Predictions of a model fitted to DFT for real and hypothetical materials

ML-r²SCAN run on Mn14Ga8FeCo28Si7Ge2 (C2) finished: Re(ε) at 633 nm = 13.9
ML-r²SCAN run on Sc2Co5Cu5Ni12 (Immm) finished: Re(ε) at 633 nm = -8.7